{"compound": "Cu(001)/La-terminated La₂SiO₅(010) interface", "method": "ML-r2SCAN+rVV10 with HSE06 band edges", "Schottky barrier to the conduction band [eV]": 2.33}
{"compound": "Ti(0001)/LaPO₄(001) interface", "method": "ML-r2SCAN+rVV10 with HSE06 band edges", "Schottky barrier to the conduction band [eV]": 2.37}
{"compound": "Pb(001)/PbWO₄(001) interface", "method": "ML-r2SCAN+rVV10 with HSE06 band edges", "Schottky barrier to the conduction band [eV]": 0.99}
{"compound": "Zn(0001)/LaOBr(001) interface", "method": "ML-r2SCAN+rVV10 with HSE06 band edges", "Schottky barrier to the conduction band [eV]": 1.53}
{"compound": "TiN(001) on Cu2O(111) (cuprite structure)", "method": "ML-r2SCAN+rVV10 with HSE06 band edges", "Schottky barrier to the conduction band [eV]": 0.61}
{"compound": "Y(0001) on TiO2-ended SrTiO3(001) (cubic perovskite structure)", "method": "ML-r2SCAN+rVV10 with HSE06 band edges", "Schottky barrier to the conduction band [eV]": -0.06}
{"compound": "CuZn(110) on Li-ended LiAlO2(101) (γ-LiAlO2 structure)", "method": "ML-r2SCAN+rVV10 with HSE06 band edges", "Schottky barrier to the conduction band [eV]": 2.87}
{"compound": "Cd(0001)/LiGaO₂(100) interface", "method": "ML-r2SCAN+rVV10 with HSE06 band edges", "Schottky barrier to the conduction band [eV]": 1.74}
{"compound": "CuZn(110) on In2O3(0001) (corundum structure)", "method": "ML-r2SCAN+rVV10 with HSE06 band edges", "Schottky barrier to the conduction band [eV]": -0.27}
{"compound": "Cu(111) on TeO2(101) (paratellurite structure)", "method": "ML-r2SCAN+rVV10 with HSE06 band edges", "Schottky barrier to the conduction band [eV]": 1.52}
{"compound": "Cu(001) on SrO(001) (rock salt structure)", "method": "ML-r2SCAN+rVV10 with HSE06 band edges", "Schottky barrier to the conduction band [eV]": 2.20}
{"compound": "Rh(111)/Sc₂O₃(110) interface", "method": "ML-r2SCAN+rVV10 with HSE06 band edges", "Schottky barrier to the conduction band [eV]": 2.66}
{"compound": "Pt(111)/B₂O₃(011̄1) interface", "method": "ML-r2SCAN+rVV10 with HSE06 band edges", "Schottky barrier to the conduction band [eV]": 4.28}
{"compound": "Pd(001)/Sr-terminated SrHfO₃(101) interface", "method": "ML-r2SCAN+rVV10 with HSE06 band edges", "Schottky barrier to the conduction band [eV]": 3.11}
{"compound": "Y(0001)/baddeleyite-structured ZrO₂(001) interface", "method": "ML-r2SCAN+rVV10 with HSE06 band edges", "Schottky barrier to the conduction band [eV]": 0.74}
{"compound": "In(101) on Bi2O3(−101) (bismite structure)", "method": "ML-r2SCAN+rVV10 with HSE06 band edges", "Schottky barrier to the conduction band [eV]": 1.21}
{"compound": "CuZn(110)/SrO(110) interface", "method": "ML-r2SCAN+rVV10 with HSE06 band edges", "Schottky barrier to the conduction band [eV]": 1.69}
{"compound": "Pd(001)/Ta₂O₅(111) interface", "method": "ML-r2SCAN+rVV10 with HSE06 band edges", "Schottky barrier to the conduction band [eV]": 1.59}
{"compound": "Mg(0001)/Al-terminated LiAlO₂(101) interface", "method": "ML-r2SCAN+rVV10 with HSE06 band edges", "Schottky barrier to the conduction band [eV]": 2.17}
{"compound": "Os(0001)/Hf-terminated SrHfO₃(010) interface", "method": "ML-r2SCAN+rVV10 with HSE06 band edges", "Schottky barrier to the conduction band [eV]": 2.73}
{"compound": "Pt₃Sn(111)/LaOBr(001) interface", "method": "ML-r2SCAN+rVV10 with HSE06 band edges", "Schottky barrier to the conduction band [eV]": 2.14}
{"compound": "Cd(0001)/Zr-terminated CaZrO₃(010) interface", "method": "ML-r2SCAN+rVV10 with HSE06 band edges", "Schottky barrier to the conduction band [eV]": 2.02}
{"compound": "Cd(0001) on MgO(001) (rock salt structure)", "method": "ML-r2SCAN+rVV10 with HSE06 band edges", "Schottky barrier to the conduction band [eV]": 3.58}
{"compound": "In(101)/CaMoO₄(001) interface", "method": "ML-r2SCAN+rVV10 with HSE06 band edges", "Schottky barrier to the conduction band [eV]": 0.46}
{"compound": "Ru(0001)/CdF₂(110) interface", "method": "ML-r2SCAN+rVV10 with HSE06 band edges", "Schottky barrier to the conduction band [eV]": 0.73}
{"compound": "RuAl(110)/Al₂SiO₅(001) interface", "method": "ML-r2SCAN+rVV10 with HSE06 band edges", "Schottky barrier to the conduction band [eV]": 3.54}
{"compound": "Ag(001) on BeO(10−10) (wurtzite structure)", "method": "ML-r2SCAN+rVV10 with HSE06 band edges", "Schottky barrier to the conduction band [eV]": 5.08}
{"compound": "Fe(110)/SrMoO₄(001) interface", "method": "ML-r2SCAN+rVV10 with HSE06 band edges", "Schottky barrier to the conduction band [eV]": 0.86}
{"compound": "Pb(111)/α-cristobalite-structured SiO₂(001) interface", "method": "ML-r2SCAN+rVV10 with HSE06 band edges", "Schottky barrier to the conduction band [eV]": 3.27}
{"compound": "Pd(001)/anatase-structured TiO₂(101) interface", "method": "ML-r2SCAN+rVV10 with HSE06 band edges", "Schottky barrier to the conduction band [eV]": 0.43}
{"compound": "Nb(110)/YPO₄(100) interface", "method": "ML-r2SCAN+rVV10 with HSE06 band edges", "Schottky barrier to the conduction band [eV]": 3.07}
{"compound": "Ru(0001) on CaO(001) (rock salt structure)", "method": "ML-r2SCAN+rVV10 with HSE06 band edges", "Schottky barrier to the conduction band [eV]": 2.78}